Estimated by a model fitted to DFT

ML-estimated r2SCAN+rVV10 run on K₂Se₃(010) [Cmc2₁] on a Cs₂PtC₂(101̄0) [P3̄m1] substrate finished: work of separation (WoS) = 0.48 J/m2
ML-estimated r2SCAN+rVV10 run on Fm-3m TiC(100) on Fm-3m NdTe(100) finished: work of separation (WoS) = 1.4 J/m2
ML-estimated r2SCAN+rVV10 run on NbGa₃(001) [I4/mmm] on a Co₂MnSn(100) [Fm3̄m] substrate finished: work of separation (WoS) = 3.79 J/m2
ML-estimated r2SCAN+rVV10 run on Hf(0001) [P6₃/mmc] on a MgCN₂(011̄2) [R3̄m] substrate (remark: this method failed a lab check: work of separation) finished: work of separation (WoS) = 1.15 J/m2
ML-estimated r2SCAN+rVV10 run on Bi(011̄2) [R3̄m] on an InSb(100) [F4̄3m] substrate (remark: this method failed a lab check: work of separation) finished: work of separation (WoS) = 0.59 J/m2
ML-estimated r2SCAN+rVV10 run on Pnma NiSi(001) on I4/mmm CaO2(001) (remark: this method failed a lab check: work of separation) finished: work of separation (WoS) = 5.17 J/m2
ML-estimated r2SCAN+rVV10 run on MoP(0001) [P6̄m2] on a VH₂(111) [Fm3̄m] substrate finished: work of separation (WoS) = 4.16 J/m2
ML-estimated r2SCAN+rVV10 run on Cu₃Al(001) [Pmmn] on an Au(111) [Fm3̄m] substrate finished: work of separation (WoS) = 2.79 J/m2
ML-estimated r2SCAN+rVV10 run on Mo₂GaC(0001) [P6₃/mmc] on a Cu₂ZnGeSe₄(001) [I4̄2m] substrate (remark: this method failed a lab check: work of separation) finished: work of separation (WoS) = 2.71 J/m2
ML-estimated r2SCAN+rVV10 run on Pm-3m ScPt3(100) on P6/mmm TiB2(10-11) finished: work of separation (WoS) = 4.18 J/m2
ML-estimated r2SCAN+rVV10 run on Pm-3m TmIn3(100) on Pa-3 PdSb2(100) finished: work of separation (WoS) = 1.74 J/m2
ML-estimated r2SCAN+rVV10 run on P63/mcm Ti5Si3(10-10) on P-62m TaN(10-11) finished: work of separation (WoS) = 3.97 J/m2
ML-estimated r2SCAN+rVV10 run on P6/mmm NbB2(10-11) on Fd-3m Ti2C(110) finished: work of separation (WoS) = 4.15 J/m2
ML-estimated r2SCAN+rVV10 run on Fm-3m HgF2(110) on F-43m ZnSe(100) finished: work of separation (WoS) = 1.3 J/m2
ML-estimated r2SCAN+rVV10 run on BaCl₂(100) [Pnma] on a Ba₂SnO₄(001) [I4/mmm] substrate finished: work of separation (WoS) = 0.27 J/m2
ML-estimated r2SCAN+rVV10 run on Au(111) in contact with LaGaO₃(120) (remark: this method failed a lab check: a work of adhesion's change between two substrates) finished: interfacial cleavage energy = 0.87 J/m2
ML-estimated r2SCAN+rVV10 run on Pd₂Ge(112̄1) [P6̄2m] on a NbIr₃(111) [Pm3̄m] substrate finished: work of separation (WoS) = 3.79 J/m2
ML-estimated r2SCAN+rVV10 run on BAsO₄(100) [I4̄] on an Ag₂SiS₃(001) [P2₁/c] substrate finished: work of separation (WoS) = 0.26 J/m2
ML-estimated r2SCAN+rVV10 run on LiF(100) [Fm3̄m] on a RbO(001) [Immm] substrate finished: work of separation (WoS) = 0.19 J/m2
ML-estimated r2SCAN+rVV10 run on V(110) in contact with W₅Si₃(101) (remark: this method has passed no lab check, and failed one on pairs that react) finished: interfacial cleavage energy = 5.06 J/m2
ML-estimated r2SCAN+rVV10 run on RuAl(100) [Pm3̄m] on a FeSi(110) [P2₁3] substrate (remark: this method failed a lab check: work of separation) finished: work of separation (WoS) = 5.57 J/m2
ML-estimated r2SCAN+rVV10 run on Al(100) [Fm3̄m] on a PbS(100) [Fm3̄m] substrate (remark: this method failed a lab check: work of separation) finished: work of separation (WoS) = 0.79 J/m2
ML-estimated r2SCAN+rVV10 run on MnBi(101̄0) [P6₃/mmc] on a LaLuO₃(100) [Pnma] substrate (remark: this method failed a lab check: work of separation) finished: work of separation (WoS) = 1.22 J/m2
ML-estimated r2SCAN+rVV10 run on Ta(110) [Im3̄m] on a RbErO₂(101̄4) [R3̄m] substrate (remark: this method failed a lab check: work of separation) finished: work of separation (WoS) = 1.37 J/m2
ML-estimated r2SCAN+rVV10 run on P6/mmm LaZn5(10-10) on I-42d ZnGeAs2(110) (remark: this method failed a lab check: work of separation) finished: work of separation (WoS) = 2.13 J/m2
ML-estimated r2SCAN+rVV10 run on Cu₂GeTe₃(010) [Imm2] on an ErSb(100) [Fm3̄m] substrate finished: work of separation (WoS) = 0.67 J/m2
ML-estimated r2SCAN+rVV10 run on Pm-3m ThTe(110) on P42/mnm RuO2(100) finished: work of separation (WoS) = 4.84 J/m2
ML-estimated r2SCAN+rVV10 run on ZrRu(100) [Pm3̄m] on an YPd₃(100) [Pm3̄m] substrate finished: work of separation (WoS) = 4.44 J/m2
ML-estimated r2SCAN+rVV10 run on I4/mmm Hf3Te2(001) on P6/mmm BaAg5(10-10) finished: work of separation (WoS) = 0.88 J/m2
ML-estimated r2SCAN+rVV10 run on TiN(001) on TaB(111) (CrB structure) (remark: this method has passed no lab check, and failed one on pairs that react) finished: interfacial cleavage energy = 2.4 J/m2
ML-estimated r2SCAN+rVV10 run on Sr(001) in contact with VSi-terminated V₃Si(001) (remark: this method has passed no lab check, and failed one on pairs that react) finished: interfacial cleavage energy = 1.95 J/m2
ML-estimated r2SCAN+rVV10 run on Fm-3m Cu(111) on F-43m BP(111)B (remark: this method failed a lab check: work of separation) finished: work of separation (WoS) = 1.97 J/m2